README: all listed values are machine-learned estimates of what the stated method would give and should not be cited as calculations or measurements. Some random noise has been added.

Our ML-HSE06 estimate of the interstitial detachment energy (cost of moving the added interstitial far from the cluster, all species neutral) for Cr at an interstitial site added to the vacancy-dopant cluster Sb4V in Ge (Fd-3m) is 1.7 eV.
Property: neutral-pair binding energy; system: SiGe, ordered as zinc blende (the real alloy is random) containing Re substituting for Ge and a single Cu interstitial as nearest neighbours; ML-HSE06 value: about 1.7 eV.
Using ML-HSE06, we find that the neutral-pair binding energy (positive when the pair is more stable than its separate neutral parts) for a single Sc atom replacing Ga with Te on the Sb sublattice as its nearest neighbour in zinc-blende GaSb is 0.95 eV.
If you need the interfacial work of separation for the Rh(111)/orthorhombic perovskite-type LaScO3(001) interface after the addition of 1/4 ML of O (remark: this method failed a lab check: a work of adhesion's change between two substrates), ML-r2SCAN+rVV10 gives about 1.9 J/m2.
For K(110) on Sc-ended ScB2(0001) (aluminium diboride structure) with an amount of Zr equivalent to 2.17 ML where the two meet (remark: this method has passed no lab check, and failed one on pairs that react), the ML-r2SCAN+rVV10 relaxed separation work (lower of the values for leaving the impurity on the film or on the substrate) is 1.02 J/m2.
The value we adopt for the ML-HSE06 pair binding strength (energy by which the neutral pair lies below its separate neutral constituents) of the nearest-neighbour configuration of the As_Ge substitutional defect and Ag substituting for Ge in SiGe, ordered as zinc blende (the real alloy is random) is 1.00 eV.
The ML-r2SCAN value of the bulk-to-interface segregation energy for an interface between Sn (white tin) and Si(110) containing the Cu_i defect (remark: an idealized interface) is -1.4 eV.
Checked the ML-HSE06 binding energy for substitutional Br on the Si site as a nearest neighbour of substitutional Cl on the Si site in Si (remark: all defects neutral) and got 2.5 eV.
According to ML-HSE06, the defect binding energy (pair and separate parts all uncharged, positive means bound) for Si2N2O (Cmc21) with one As atom in place of a host O atom sitting right next to one Ga atom in place of a host N atom equals 1.7 eV.
The ML-r2SCAN prediction for the relaxed separation work of a layer of Bi(0001) on a substrate of calcium hexaboride-type YB6(111) with 7.8 atoms/nm² of B sandwiched between them (remark: not checked against measurements) is about 0.3 J/m2.
Result for the RhSi (FeSi type)/SiGe(001) interface with the Pt interstitial (remark: an idealized interface), ML-r2SCAN level, segregation energy (best interface site versus semiconductor bulk, negative values favour pile-up): -2.20 eV.
The pair dissociation energy (energy needed to split the neutral pair into isolated neutral defects) that ML-HSE06 assigns to Mo on the Al sublattice paired with substitutional Bi on the N site at nearest-neighbour distance in AlN is 1.6 eV.
ML-r2SCAN puts the interfacial segregation energy for C at an interstitial site located at the Ge(001)/SrSi boundary (remark: an idealized interface) at about -2.0 eV.
Question: For one C atom in an interstitial position in the interfacial region of NbCrN (relaxed from COD 1528599)/Si(001) (remark: an idealized interface), what is the dopant segregation energy (best interface site relative to the semiconductor interior, negative if the interface is preferred) in ML-r2SCAN? Answer: about -2.8 eV.
Density functional theory with ML-HSE06 puts the pair binding energy (energy of the isolated neutral defects minus that of the neutral pair) for Mn substituting for Si next to one Co atom in an interstitial position in SiGe, ordered as zinc blende (the real alloy is random) at 1.9 eV.
